Estimates for ideal, clean interfaces

{"formula": "zinc germanium arsenide (100) (I-42d)/PZT 50/50 (110) (I4mm) [perovskite (100)] interface", "xc": "ML-predicted r2SCAN+rVV10", "work of separation [J/m²]": 1.2}
{"formula": "yttrium dihydride (111) (Fm-3m)/titanium disilicide (001) (Fddd) interface", "xc": "ML-predicted r2SCAN+rVV10", "work of separation [J/m²]": 2}
{"formula": "Ir2Si(100) (Pnma)/scandium monosilicide (010) (Cmcm) interface", "xc": "ML-predicted r2SCAN+rVV10", "work of separation [J/m²]": 4.7}
{"formula": "ditantalum boride (101) (I4/mcm)/pentavanadium trisilicide (100) (I4/mcm) interface", "xc": "ML-predicted r2SCAN+rVV10", "work of separation [J/m²]": 5.2}
{"formula": "BaMoO3(111) (Pm-3m)/sodium bismuthate (0001) (R-3) interface", "xc": "ML-predicted r2SCAN+rVV10", "remark": "this method failed a lab check: work of separation", "work of separation [J/m²]": 6.3}
{"formula": "Pt2Ge3(100) (Pnma)/4H silicon carbide (10-10) interface", "xc": "ML-predicted r2SCAN+rVV10", "remark": "this method failed a lab check: work of separation", "work of separation [J/m²]": 2.9}
{"formula": "nickel antimonide (0001) (P63/mmc)/ScAlCO(01-12) (R-3m) interface", "xc": "ML-predicted r2SCAN+rVV10", "remark": "this method failed a lab check: work of separation", "work of separation [J/m²]": 2}
{"formula": "MgAs4(100) (P41212)/lithium bromide (100) (Fm-3m) interface", "xc": "ML-predicted r2SCAN+rVV10", "work of separation [J/m²]": 0.2}